Properties predicted by machine learning:

## Hf₂Sc₃NbN₂ in No. 99
ML-r2SCAN results
Young's modulus E: 194 GPa

## CaTi2O5 in C2
ML-r2SCAN results
unsigned hydrostatic piezo coefficient d_h: 6.49 pC/N

## LaPt₃Zn in No. 194
ML-r2SCAN results
imaginary dielectric function ε_2 (interband only) at 1.5 eV: 23.1

## C₁₀H₁₂CoN₂O₆Se in No. 15
ML-r2SCAN+rVV10 shifted to the HSE06 gap results
coefficient of direct absorption for 589 nm light: 0.0 per μm

## CaCuV2O7 in P21/c, neutral V vacancy, V-rich
ML-r2SCAN results
formation energy of the unrelaxed defect: 15.7 eV

## ZrNiCuIn in No. 156
ML-r2SCAN results
resistivity–mean free path product along the worst axis: 23.7 ×10⁻¹⁶ Ω m²

## ordered Mg₀.₅Zn₀.₅Te₀.₂₅Se₀.₇₅ in No. 14
ML-r2SCAN+rVV10 results
density of states effective mass for electrons: 0.190 mₑ

## MgRh₄Zn₂Ga in No. 123
ML-r2SCAN results
Poisson's coefficient ν: 0.292